{"compound": "rhombohedral Ni4SrH8", "space_group": "R-3m", "method": "ML-r2SCAN+U+rVV10", "net spin moment [μB per atom]": 0.001}
{"compound": "orthorhombic In6Lu11Ge4", "space_group": "Immm", "method": "ML-r2SCAN meta-GGA", "net spin moment [μB per atom]": 0.000}
{"compound": "tetragonal Cu2La3Ba20", "space_group": "P4/mbm", "method": "ML-r2SCAN meta-GGA", "net spin moment [μB per atom]": 0.004}
{"compound": "hexagonal Ga3RhSc8", "space_group": "P63mc", "method": "ML-r2SCAN meta-GGA", "net spin moment [μB per atom]": 0.000}
{"compound": "TaTiN3", "space_group": "P63/m", "method": "ML-r2SCAN+rVV10", "net spin moment [μB per atom]": 0.000}
{"compound": "monoclinic PdNiSb6", "space_group": "C2/m", "method": "ML-r2SCAN+rVV10", "net spin moment [μB per atom]": 0.000}
{"compound": "orthorhombic Al3PtCo12", "space_group": "Pmmm", "method": "ML-r2SCAN meta-GGA", "net spin moment [μB per atom]": 1.286}
{"compound": "trigonal WPt8Ba8Te7O48", "space_group": "P312", "method": "ML-r2SCAN meta-GGA", "net spin moment [μB per atom]": 0.000}
{"compound": "hexagonal WMnN2", "space_group": "P63/mmc", "method": "ML-r2SCAN meta-GGA", "net spin moment [μB per atom]": 0.000}
{"compound": "PtAl4Ca5", "space_group": "Pmma", "method": "ML-r2SCAN meta-GGA", "net spin moment [μB per atom]": 0.001}
{"compound": "tetragonal Nb2PrGe2", "space_group": "I4/mmm", "method": "ML-r2SCAN meta-GGA", "remark": "4f moments left out", "net spin moment [μB per atom]": 0.003}
{"compound": "KTa3S6", "space_group": "P-62m", "method": "ML-r2SCAN meta-GGA", "net spin moment [μB per atom]": 0.001}
{"compound": "monoclinic Nb2InO6", "space_group": "P21/c", "method": "ML-r2SCAN meta-GGA", "net spin moment [μB per atom]": 0.001}
{"compound": "cubic Ni4B6O13", "space_group": "I-43m", "method": "ML-r2SCAN meta-GGA", "net spin moment [μB per atom]": 0.000}
{"compound": "MoV2AlO6", "space_group": "P21/c", "method": "ML-r2SCAN+U+rVV10", "net spin moment [μB per atom]": 0.001}
{"compound": "YPb2Ge", "space_group": "Cmcm", "method": "ML-r2SCAN meta-GGA", "net spin moment [μB per atom]": 0.000}
{"compound": "Bi4Nb2O11", "space_group": "P-1", "method": "ML-r2SCANh", "net spin moment [μB per atom]": 0.000}
{"compound": "triclinic Mo3RhIn17O36", "space_group": "P1", "method": "ML-HSE06 hybrid DFT", "net spin moment [μB per atom]": 0.001}
{"compound": "KW(SeO4)2", "space_group": "P-3", "method": "ML-r2SCAN+U", "net spin moment [μB per atom]": 0.078}
{"compound": "monoclinic ZrNa2Se3", "space_group": "C2/m", "method": "ML-B3LYP", "net spin moment [μB per atom]": 0.000}
{"compound": "cubic Bi20Pm3As6", "space_group": "Fm-3m", "method": "ML-r2SCAN meta-GGA", "remark": "4f moments left out", "net spin moment [μB per atom]": 0.000}
{"compound": "Li2MnBr2Cl2", "space_group": "Cmmm", "method": "ML-r2SCAN+U+rVV10", "net spin moment [μB per atom]": 0.000}
{"compound": "monoclinic BiZn2YLi8S6", "space_group": "C2", "method": "ML-r2SCAN+rVV10", "net spin moment [μB per atom]": 0.000}
{"compound": "orthorhombic MoIn2Se3S3", "space_group": "Amm2", "method": "ML-r2SCAN+U", "net spin moment [μB per atom]": 0.000}